Learned estimates of DFT results:

PbZr$_x$Hf$_{1-x}$O$_3$ (x = 0.25)/KTaO$_3$ interface (substrate: BaSnO$_3$(001)) by an ML model of a dielectric-dependent hybrid+SOC (remark: this method failed a lab check) → electron barrier from the first layer into the second -0.60 eV
β-AlIn$_x$Ga$_{1-x}$O$_3$ (x = 0.5)/β-(Al$_x$Ga$_{1-x}$)$_2$O$_3$ (x = 0.25) interface (substrate: β-Sc$_{0.75}$Ga$_{1.25}$O$_3$(010)) by an ML model of a dielectric-dependent hybrid+SOC (remark: this method failed a lab check) → electron barrier from the first layer into the second 0.50 eV
LaSc$_x$In$_{1-x}$O$_3$ (x = 0.75)/Ba$_{0.5}$Pb$_{0.5}$Zr$_{0.5}$Ge$_{0.5}$O$_3$ interface (substrate: SrTiO$_3$(001)) by an ML model of a dielectric-dependent hybrid+SOC (remark: this method failed a lab check) → electron barrier from the first layer into the second -1.75 eV
Y0.5Bi0.5LuO3/BaHf0.75Sn0.25O3 on PrScO3(001) by an ML model of a dielectric-dependent hybrid+SOC (remark: this method failed a lab check) → electron barrier from the first layer into the second 0.44 eV
Ba$_{0.5}$Sr$_{0.5}$Sn$_{0.5}$Ge$_{0.5}$O$_3$/Ba$_x$Sr$_{1-x}$TiO$_3$ (x = 0.5) interface (substrate: LaScO$_3$(001)) by an ML model of a dielectric-dependent hybrid+SOC (remark: this method failed a lab check) → electron barrier from the first layer into the second 1.11 eV
β-(Al$_x$Ga$_{1-x}$)$_2$O$_3$ (x = 0.25)/β-AlIn$_x$Ga$_{1-x}$O$_3$ (x = 0.5) interface (substrate: β-Al$_{0.75}$In$_{0.5}$Ga$_{0.75}$O$_3$(001)) by an ML model of a dielectric-dependent hybrid+SOC (remark: this method failed a lab check) → electron barrier from the first layer into the second -0.12 eV
β-(Al$_x$Ga$_{1-x}$)$_2$O$_3$ (x = 0.625)/β-(Al$_x$Ga$_{1-x}$)$_2$O$_3$ (x = 0.75) interface (substrate: β-Al$_{1.25}$In$_{0.5}$Ga$_{0.25}$O$_3$(010)) by an ML model of a dielectric-dependent hybrid+SOC (remark: this method failed a lab check) → electron barrier from the first layer into the second 0.18 eV
Y0.5Bi0.5Al0.25In0.75O3/PbHf0.75Ti0.25O3 on LaGaO3(001) by an ML model of a dielectric-dependent hybrid+SOC (remark: this method failed a lab check) → electron barrier from the first layer into the second -1.00 eV